At the ML-RPBE level, the (001) facet of UZrAgH3 (uranium zirconium silver hydride) (P4/nmm) shows an adsorption energy of CO calculated with the RPBE functional of -1.07 eV. According to an ML model of the study of adsorption in HSE06 (starting from r²SCAN's structures), the (100) facet of Co2Ga3Ni8PbY2 (F-43m) has a HSE06 ΔE_ads(S) of -2.81 eV. According to ML-r2SCAN meta-GGA, the (10-14) facet of VMoN2 (vanadium molybdenum nitride) (R-3m) has a ΔE_H* (r2SCAN) of -0.29 eV. According to an ML model of the study of adsorption in HSE06 (starting from r²SCAN's structures), the (0001) surface of Cd2Rb5Pd4 (P-3m1) has a HSE06 ΔE_ads(O) of 0.48 eV. According to ML-r2SCAN meta-GGA, the (213) facet of BiGeTi (I4mm) has a ΔE_O* (r2SCAN) of -1.49 eV. At the ML-RPBE level, the (100) facet of intermetallic VRh4Zn2Sn (P4/mmm) shows a DFT (RPBE) adsorption energy for C* of 2.17 eV. At the ML-RPBE level, the (013) surface of Y2NiIrGa4 (Amm2) shows a DFT (RPBE) adsorption energy for O* of -1.48 eV. According to an ML model of the study of adsorption in HSE06 (starting from r²SCAN's structures), the (201) facet of PbIrTe (lead iridium telluride) (P2_13) has a HSE06 ΔE_ads(H) of -0.57 eV. According to ML-BEEF-vdW, on RPBE's structures, the (151) facet of Nb10As7 (niobium arsenide) (C2/m) has an O adsorption energy (BEEF-vdW) of -1.91 eV. At the ML model of the study of adsorption in HSE06+D4 (starting from r²SCAN's structures) level, the (100) facet of SSe2Y4Zn (P2/m) shows a ΔE_ads of Cl (HSE06-D4) of -2.64 eV. According to an ML model of the study of adsorption in HSE06+D4 (starting from r²SCAN's structures), the (10-11) facet of AuGaO2 (gold gallium oxide) (P6_3/mmc) has a HSE06-D4 adsorption energy of NH3 of -1.36 eV. At the ML model of the study of adsorption in HSE06 (starting from r²SCAN+rVV10's structures) level, the (001) facet of Tl3VSe4 (thallium vanadium selenide) (Pnma) shows a HSE06 ΔE_ads(O) of 2.19 eV. According to ML-r2SCAN meta-GGA, the (110) facet of intermetallic MnPdLa (F-43m) has a ΔE_S* (r2SCAN) of -3.15 eV. According to ML-RPBE, the (100) facet of PtS4 (platinum sulfide) (P2_1/c) has an adsorption energy of CO calculated with the RPBE functional of -0.01 eV. At the ML-r2SCAN meta-GGA level, the (110) facet of intermetallic Zr2Ir (I4/mmm) shows a ΔE_H* (r2SCAN) of -1.01 eV. At the ML-RPBE level, the (001) surface of W5Ge2As5 (P-4n2) shows a DFT (RPBE) adsorption energy for H* of -0.24 eV.